Task: estimate the ML-r2SCAN+U result for a (11-26) slab of Ba2UVO6 (barium uranium vanadium oxide) (space group R-3m) (from the bulk band edges).
Answer: VBM depth below vacuum 2.87 eV

Task: estimate the ML-HSE result for a (110) slab of AgCdGaSe3 (silver cadmium gallium selenide) (space group Cm) (from the bulk band edges).
Answer: VBM depth below vacuum 5.69 eV

Q: What does ML-r2SCAN+rVV10 give for NaLi3Ca3Sb4 (space group Immm)?
A: The intraband plasma frequency is 1.16 eV.

Task: estimate the ML-r2SCAN with HSE06 band edges result for Be at a substitutional site in boron (B) (space group R-3m) (in the growth limit that most favours this defect) (remark: further charges may be stable).
Answer: formation energy (E_F = E_g/2) 1.02 eV